Estimates for ideal, clean interfaces

crystal & theory & ideal work of separation (W$_{sep}$) [J/m2] \\
\hline
I41/amd MoB(001) on Fd-3m YRh2(111) & surrogate r2SCAN+rVV10 & 3.62 \\